Estimates for ideal, clean interfaces

compound & theory & remark & result \\
\hline
NbSi$_{2}$ (11$\bar{2}$1)–Hf (0001) interface & ML-predicted r²SCAN+rVV10 & this method has passed no lab check, and failed one on pairs that react & work of separation (WoS) 4.2 J/m² \\
Y$_{4}$C$_{5}$ (110) deposited on RuAl (110) & ML-predicted r²SCAN+rVV10 & - & work of interfacial separation 3 J/m² \\
Sn (101) deposited on hexagonal Si$_{3}$N$_{4}$ (11$\bar{2}$0) & ML-predicted r²SCAN+rVV10 & this method failed a lab check: work of separation & work of interfacial separation 2.1 J/m² \\
I4/mmm Y2BiO2(103) on P-3m1 BaMg2P2(0001) & ML-predicted r²SCAN+rVV10 & this method failed a lab check: work of separation & work of interfacial separation 1 J/m² \\
TiGa$_{3}$ (112) deposited on CsBr (110) & ML-predicted r²SCAN+rVV10 & this method failed a lab check: work of separation & work of interfacial separation 0.3 J/m² \\
NiB (111) deposited on CaCl$_{2}$ (110) & ML-predicted r²SCAN+rVV10 & this method failed a lab check: work of separation & work of interfacial separation 0.3 J/m² \\
VB (010) deposited on ZrMo$_{2}$ (110) & ML-predicted r²SCAN+rVV10 & - & work of interfacial separation 4.9 J/m² \\
ThSe (100) deposited on CuFeO$_{2}$ (01$\bar{1}$2) & ML-predicted r²SCAN+rVV10 & this method failed a lab check: work of separation & work of interfacial separation 1.7 J/m² \\
IrGe (001) deposited on Si$_{2}$N$_{2}$O (100) & ML-predicted r²SCAN+rVV10 & this method failed a lab check: work of separation & work of interfacial separation 2 J/m² \\
AuSn (0001) deposited on cubic LaAlO$_{3}$ (110) & ML-predicted r²SCAN+rVV10 & this method failed a lab check: work of separation & work of interfacial separation 0.9 J/m² \\
BaPd (010) deposited on Ni$_{2}$Si (100) & ML-predicted r²SCAN+rVV10 & - & work of interfacial separation 1.9 J/m² \\
TiB$_{2}$ (10$\bar{1}$2) deposited on TiS$_{2}$ (0001) & ML-predicted r²SCAN+rVV10 & this method failed a lab check: work of separation & work of interfacial separation 2 J/m² \\
Al (110) deposited on SrY$_{2}$O$_{4}$ (001) & ML-predicted r²SCAN+rVV10 & this method failed a lab check: work of separation & work of interfacial separation 1.4 J/m² \\
Ti$_{2}$GaC (0001) deposited on PdSi (111) & ML-predicted r²SCAN+rVV10 & - & work of interfacial separation 4.4 J/m² \\
LiTaO$_{3}$ (11$\bar{2}$0)–Cu (001) interface & ML-predicted r²SCAN+rVV10 & this method failed a lab check: a work of adhesion's change between two substrates & work of separation (WoS) 1 J/m² \\
AlB2-type YSi$_{2}$ (10$\bar{1}$0) deposited on HfN (100) & ML-predicted r²SCAN+rVV10 & - & work of interfacial separation 1.8 J/m² \\
Ir (110) deposited on Nb$_{3}$B$_{2}$ (110) & ML-predicted r²SCAN+rVV10 & - & work of interfacial separation 5.6 J/m² \\
InTe (100) deposited on SrRuO$_{3}$ (010) & ML-predicted r²SCAN+rVV10 & - & work of interfacial separation 1.3 J/m² \\
P63/mmc Pt2Si3(0001) on R-3m PdCoO2(01-12) & ML-predicted r²SCAN+rVV10 & - & work of interfacial separation 2.4 J/m² \\
Ti (0001) deposited on Sr$_{3}$P$_{2}$O$_{8}$ (01$\bar{1}$5) & ML-predicted r²SCAN+rVV10 & this method failed a lab check: work of separation & work of interfacial separation 1.6 J/m² \\
P-6m2 MoP(10-11) on Fd-3m HfMo2(110) & ML-predicted r²SCAN+rVV10 & - & work of interfacial separation 4.5 J/m² \\
I-42d SiO2(001) on R-3m BaGeF6(01-12) & ML-predicted r²SCAN+rVV10 & - & work of interfacial separation 1.9 J/m² \\
Zr (10$\bar{1}$0) deposited on CaWO$_{4}$ (101) & ML-predicted r²SCAN+rVV10 & this method failed a lab check: work of separation & work of interfacial separation 1.5 J/m² \\
Pm-3m TiTc(100) on Fm-3m Co2MnGe(100) & ML-predicted r²SCAN+rVV10 & - & work of interfacial separation 5.6 J/m² \\